1. BaO$_{2}$AgIn$_{4}$ [R-3m]: ML-r²SCAN reflectance trough wavelength 495 nm
2. SrMnNiAs$_{2}$ [I-4m2]: ML-r²SCAN reflectance trough wavelength 550 nm
3. Sr$_{3}$Pd$_{4}$Al$_{4}$ [Immm]: ML-r²SCAN reflectance trough wavelength 437 nm
4. Li3Mg4Zn9Sn [I4/mmm]: ML-r²SCAN reflectance trough wavelength 579 nm